Estimated by a model fitted to DFT

| Crystal | Theory | Remark | Work of separation [J m⁻²] |
|---|---|---|---|
| Ta(110) on Tc(0001) | ML-estimated r2SCAN+rVV10 | - | 5.29 |
| Nb4O5(201) on Sr2NBr(0001) | ML-estimated r2SCAN+rVV10 | this method failed a lab check: work of separation | 0.45 |
| NbTe4(111) on La4Ti3O12(0001) | ML-estimated r2SCAN+rVV10 | this method failed a lab check: work of separation | 0.41 |
| NiB(010) on MgGeP2(100) | ML-estimated r2SCAN+rVV10 | this method failed a lab check: work of separation | 1.75 |
| Fm-3m Al(110) on R-3m Ba3P2O8(0001) | ML-estimated r2SCAN+rVV10 | this method failed a lab check: work of separation | 0.4 |
| Ti6O(0001) on CoSi(100) | ML-estimated r2SCAN+rVV10 | - | 4.5 |
| TiAl(001) on Nb21S8(110) | ML-estimated r2SCAN+rVV10 | - | 3.95 |
| P21/c Co2Al9(101) on R-3m Y2C(0001) | ML-estimated r2SCAN+rVV10 | - | 2.57 |